Properties predicted by machine learning for possibly hypothetical materials:

compound	space group	system	theory	result
BaEr2CoO5	Pnma, No. 62	-	ML-r2SCAN meta-GGA	hole effective mass m_p* 23.5 m_0
Al4O3P2	Cmcm, No. 63	(001) face	ML-r2SCAN meta-GGA	valence band maximum below the vacuum level 5.69 eV